Estimates, from a fitted model

# ML-estimated thermal conductivity [W/m·K]; ML-estimated bulk modulus B [GPa]; ML-estimated hardness [GPa]
Fe2.508As0.132GeTe2 2.5 44.9 3.27
Cs0.9Ta0.1 3.5 2.84 0.284
BiCdK 1.3 22.0 0.88
As0.31Nb2S0.69C 16 203 7.9
BiCoSe 2.7 95 5.4
Mg2Si2Ge3 4.5 61 4.14
Ba3Na6SiHg6O14 1.0 57 2.66
NiNbAs 5.0 182 5.7